Estimates for ideal, clean interfaces

{"compound": "hexagonal Re(10-10) deposited on tetragonal NbTe4(111)", "method": "ML-estimated r2SCAN+rVV10", "separation work [J/m2]": 2.8}
{"compound": "I4/mmm TaNi2(001) on P63/mmc WB2(0001)", "method": "ML-estimated r2SCAN+rVV10", "separation work [J/m2]": 5.29}
{"compound": "L21 Co2FeAl(111) deposited on tetragonal ScVO4(101)", "method": "ML-estimated r2SCAN+rVV10", "remark": "this method failed a lab check: work of separation", "separation work [J/m2]": 1.58}
{"compound": "tetragonal Hf2Ge(211) deposited on B2 HoMg(100)", "method": "ML-estimated r2SCAN+rVV10", "separation work [J/m2]": 2.57}